Surrogate-model predictions

beta-Ga2O3 [C2/m], Ca on Ga's site next to Sc on Ga's site by surrogate HSE06 hybrid DFT → pair binding energy (neutral pair from neutral constituents, energy cost of separating the pair) 0.1 eV
quartz (SiO₂) [P3₂21, trigonal], (Te_O–Naᵢ) defect complex by ML-estimated HSE06 hybrid DFT → pair binding energy (Te_O⁰ + Naᵢ⁺¹ -> (Te_O-Naᵢ)⁺¹, energy cost of separating the pair) 0.28 eV
zincblende SiGe, (Ga_Si–S_Si) defect complex, ordered alloy structure by ML-predicted HSE06 hybrid DFT → pair binding energy (Ga_Si⁻¹ + S_Si⁰ -> (Ga_Si-S_Si)⁻¹, energy cost of separating the pair) 0.15 eV
wurtzite BeO [P63mc], B on Be's site next to W on Be's site by ML-HSE06 hybrid DFT → pair binding energy (B_Be⁻¹ + W_Be⁰ -> (B_Be-W_Be)⁻¹, energy cost of separating the pair) 1.92 eV
GaAs (gallium arsenide), (Mg_Ga–P_Ga) defect complex by ML-predicted HSE06 hybrid DFT → pair binding energy (Fermi level at the valence band maximum, energy cost of separating the pair) 0.66 eV
HfZrO₄ (hafnium zirconium oxide) [Pc, monoclinic], (Be_Hf–Ti_Hf) defect complex, ordered alloy structure by ML-predicted HSE06 hybrid DFT → pair binding energy (Be_Hf⁻² + Ti_Hf⁻² -> (Be_Hf-Ti_Hf)⁻⁴, energy cost of separating the pair) -0.35 eV
2H-WS2 [P63/mmc], Ge on W's site next to Zn on W's site by ML-HSE06 hybrid DFT → pair binding energy (Ge_W⁻¹ + Zn_W⁻² -> (Ge_W-Zn_W)⁻³, energy cost of separating the pair) -0.63 eV
cubic BAs [F-43m], vacancy of B next to interstitial Cr by surrogate HSE06 hybrid DFT → pair binding energy (V_B⁻² + Crᵢ⁰ -> (V_B-Crᵢ)⁻², energy cost of separating the pair) 2.56 eV